Q: What does ML-r2SCAN+rVV10 with HSE06 band edges give for Ho on the Se site in Ho3LaSe6 [#11] (remark: further charges may be stable; 4f levels left out)?
A: The charge-state transition level (0/−) referenced to the VBM is 1.76 eV.